Within ML-r2SCAN, the (102) facet of tetragonal Al2ScSi (No. 123) is found to have a workfunction of 4.06 eV. The (0001) surface of YTaSn4 (P6/mmm) was studied in ML-r2SCAN, where its workfunction equals 4.37 eV.